Learned estimates of DFT results.

We ran ML-DFT-HSE06 on K4Na3AgS4 in P1 and found that its ΔEf is -1.05 eV per atom.
We ran ML-r2SCAN+rVV10 on NiAl(110) on NaF(001) (rock salt structure) (remark: this method failed a lab check) and found that its work of separation is 0.40 J m⁻².
We ran ML-r2SCAN+rVV10 with HSE06 band edges on an orthorhombic BaTiO3(010)/tetragonal InGaAs2(001) [zincblende (100)] heterostructure, coincidence cell 3 and found that its valence band offset Ev(BaTiO3) − Ev(InGaAs2) is -3.36 eV.
We ran ML-r2SCAN+rVV10 with HSE06 band edges on the Pb(001)/rhombohedral perovskite-type LaAlO3(10−14) interface and found that its φBn is 1.46 eV.